Approximate values: calculated results with some random noise added.

The approximate DFT-r2SCAN prediction for the Eb for P_{Si}⁺ + V_{Si}⁰ ⇌ (P_{Si}-V_{Si})⁺ (positive = bound) of a vacancy–P defect pair (V_{Si}–P_{Si}) in low quartz (SiO₂) (remark: P_Si–v_Si(+1) may not be converged) is 0.7 eV.
We consider Pt migration by the interstitial mechanism in SiC (P63mc, 4H, charge +2), for which the approximate DFT-r2SCAN (0 0 1) in-plane migration barrier is 1.96 eV.
Density functional theory with approximate r2SCAN+rVV10 with HSE06 band edges puts the Schottky barrier height for electrons for Pnma NiSi(111)/Fm3̄m ZrO₂(111) (remark: this method failed a lab check: a barrier's change between two metals on one substrate) at 1.1 eV.
For a system consisting of a Si–La defect pair (Si_{Hf}–La_{Hf}) in orthorhombic hafnium oxide (HfO₂) (Pca2₁), the approximate DFT-HSE06 metastable charge-state transition level (-/2-) under the CBM is about 0.85 eV.
Approximate r2SCAN+rVV10 with HSE06 band edges | a R3̄m SmSI(0001)/Pnma MoO₃(100) heterostructure (remark: 4f levels left out) | conduction band offset Ec(SmSI) − Ec(MoO₃) | 1.99 eV
Entry for diffusion of the La_{Ge}-V_{Ge} complex in rutile GeO₂ (q = -5): approximate DFT-r2SCAN max. ETS over solute jumps = about 0.88 eV.
For As- or P-site Se at the In₀.₅Ga₀.₅As-on-InP(001) interface (1.43×10¹⁴ per cm²), approximate DFT-HSE06 gives the bulk-to-interface segregation energy ΔE_seg (InP bulk reference) as about -0.02 eV.
Using approximate DFT-HSE06, we find that the Eb for neutral pair from neutral constituents (positive = bound) for an O–Na defect pair (O_{F}–Na_{Ca}) in fluorite CaF₂ (remark: the host may rearrange around Na_Ca–O_F(0)) is 1.99 eV.
What does approximate r2SCAN+rVV10 with HSE06 band edges give for the Schottky barrier height for electrons of Au(111) on Ta2O5(111) (B-type pentoxide structure)? 1.58 eV.
We consider Cl on O's site next to a vacancy of Zr in monoclinic ZrO2 (P21/c) (remark: Cl_O–v_Zr(+1) can rearrange into a lower defect; the host may rearrange around Cl_O–v_Zr(+1); Cl_O–v_Zr can rearrange into a lower defect; the host may rearrange around v_Zr(0); v_Zr can rearrange into a lower defect), for which the approximate DFT-HSE06 Eb for Cl_{O}⁺ + V_{Zr}⁰ ⇌ (Cl_{O}-V_{Zr})⁺ (positive = bound) is about 2.16 eV.
System: R-3 MnTiO3(01-12) on Pmc21 AlInN2(100) [wurtzite (11-20)]; functional: approximate r2SCAN+rVV10 with HSE06 band edges; conduction band offset Ec(MnTiO₃) − Ec(AlInN₂): about 0.77 eV.
The approximate DFT-HSE06 functional places the Eb for neutral pair from neutral constituents (positive = bound) for Nb on Sn's site next to a vacancy of O in rutile SnO2 (P42/mnm) at -0.3 eV.
Method: approximate DFT-HSE06; property: Eb for Al_{Si}⁻ + Hᵢ⁺ ⇌ (Al_{Si}-Hᵢ)⁰ (positive = bound); structure: a H–Al defect pair (Hᵢ–Al_{Si}) in β-Si₃N₄; value: about 1.0 eV.
Modelling As for Si in plane 4 (site 1, with 1 Ge and 3 Si as neighbours) at a contact of amorphous Ti0.33(Si,Ge)0.67 on Si0.5Ge0.5, sample 4 with approximate r2SCAN (VASP, relaxed), one finds that the change in electron barrier height (ΔΦB,n) is about -0.68 eV.
